# ML estimates for known or invented materials

Compound & Symmetry & System & Method & Remark & Result \\
\hline
amorphous Ta$_{0.45}$Al$_{0.29}$Ti$_{0.26}$O$_x$ & - & - & ML-r2SCAN+rVV10 & a learned potential made the glass & modulus of elasticity 108 GPa \\
Zr$_{24}$OsW$_7$N$_{48}$ & Cm & neutral V$_\text{N}$, N-rich & ML-r²SCAN & - & defect formation energy 0.12 eV \\